Approximate values from a learned model (not calculations):

## monoclinic Tl2Be4Mn4P4H4O17 (No. 12)
ML-r²SCAN+U results
remark: without LO-TO splitting
highest optical phonon frequency at Γ: 3149 cm^-1

## hexagonal lanthanum heptatantalate (LaTa7O19) (No. 188)
ML-DFT (r2SCAN) results
remark: without LO-TO splitting
highest optical phonon frequency at Γ: 960 cm^-1

## monoclinic Be(H2AsO4)2·2H2O (No. 14)
ML-r²SCAN+U+rVV10 results
remark: without LO-TO splitting
highest optical phonon frequency at Γ: 3563 cm^-1

## hexagonal V6YbCsSe5 (No. 191)
ML-r²SCAN+rVV10 results
remark: without LO-TO splitting
highest optical phonon frequency at Γ: 341 cm^-1

## Ba2Ca4TeSe7 (P-1)
ML-r²SCAN+rVV10 results
remark: without LO-TO splitting
highest optical phonon frequency at Γ: 223 cm^-1

## monoclinic TaTi2GaO8 (No. 10)
ML-DFT (r2SCAN) results
remark: without LO-TO splitting
highest optical phonon frequency at Γ: 838 cm^-1

## ScInMnF6 (P31m)
ML-r²SCAN+rVV10 results
remark: without LO-TO splitting
highest optical phonon frequency at Γ: 494 cm^-1

## CaMgSnAu2F12 (Pbca)
ML-DFT (r2SCAN) results
remark: without LO-TO splitting
highest optical phonon frequency at Γ: 616 cm^-1

## CaVO(PO4) (C2/c)
ML-r²SCAN+U results
remark: without LO-TO splitting
highest optical phonon frequency at Γ: 1052 cm^-1

## AgGaCr4S8 (I-43m)
ML-DFT (r2SCAN) results
remark: without LO-TO splitting
highest optical phonon frequency at Γ: 390 cm^-1

## tetragonal ordered BaSn0.5Ge0.5P2 (No. 82)
ML-DFT (r2SCAN) results
remark: without LO-TO splitting
highest optical phonon frequency at Γ: 365 cm^-1

## trigonal ordered Ba0.5Sr0.5O (No. 152)
ML-DFT (r2SCAN) results
remark: without LO-TO splitting
highest optical phonon frequency at Γ: 480 cm^-1